Estimates, from a fitted model

Columns: ML-estimated energy gap [eV]; ML-estimated average volume per atom [Å³ per atom]; ML-estimated modulus of elasticity [GPa]; ML-estimated formation enthalpy [eV/atom]; ML-estimated thermal conductivity [W/m·K]
Tl2CdGeS4 2.3 25.2 31.3 -0.52 0.60
Y3InS6 (Cmc21, #36) 2.5 23.2 77 -1.96 1.72
Ag4CdSi2S7 (Cc, #9) 2.5 21.4 44.7 -0.54 0.315
CaPd2.94Ni0.06O4 0.22 11.79 150 -1.34 7.4
NaLiTe0.7S0.3 3.1 22.9 43.1 -1.21 1.81
HGa0.2B0.8Cl2 6.3 20.2 11.0 -0.85 2.09
BaAu2S1.99Se0.01 2.5 26.1 29.5 -0.99 0.93
Ge0.93P0.07 0.69 21.9 106 -0.02 6.9
NaFeTeWO8 2.3 12.03 142 -1.75 2.78
ScAg(SbSe3)2 (P-31c, #163) 0.9 25.4 41.9 -0.62 0.73
Ca2PdC2 (I4/mmm, #139) 1.2 18.13 82 -0.35 4.95
RbZn2BBr2S0.24O2.76 5.7 23.5 32.1 -1.93 1.71
Ba2LuAl3O8 6.0 15.14 123 -3.50 2.18
EuRbZnSe3 1.6 28.8 36.1 -1.51 1.21
GeO 2.0 15.04 74 -1.41 6.4
Li4SnS4 3.2 19.91 43.2 -1.22 2.75